Surrogate-model predictions

| crystal | symmetry | case | method | remark | result |
|---|---|---|---|---|---|
| 4H-SiC | P63mc | Ge on Si's site next to interstitial Fe | ML-estimated HSE | shallow levels aren't counted | charge-state transition level (1+/0) referenced to the VBM 2.06 eV |
| monoclinic HfO2 | P21/c | vacancy–lithium defect pair (V_O–Li_i) | estimated HSE | shallow levels aren't counted | charge-state transition level (1+/0) referenced to the VBM 4.76 eV |
| diamond cubic Si | - | copper–manganese defect pair (Cu_i–Mn_i) | ML-predicted HSE | shallow levels aren't counted | charge-state transition level (2+/1+) referenced to the VBM 0.52 eV |